Rough figures, taken from calculations and perturbed at random

approximate r2SCAN run on LiTaO3 (R3c), Zn atom at an interstitial site with charge +2, rhombohedral finished: rate-limiting migration barrier (within the (0 0 1) plane) = 1.98 eV
approximate r2SCAN run on SiC (P63mc), migration of interstitial Sn, 4H, charge 0 (remark: r2SCAN's barrier changed by +0.55 eV from the smaller supercell to the larger, so it may not be converged in the cell's size) finished: long-range migration barrier (within the (0 0 1) plane) = 1.86 eV